Estimates for ideal, clean interfaces

According to ML-r2SCAN+rVV10, a film of TiSe$_2$(0001) on RbH(100) (remark: this method failed a lab check: work of separation) has a work of separation per unit area of 0.36 J m-2.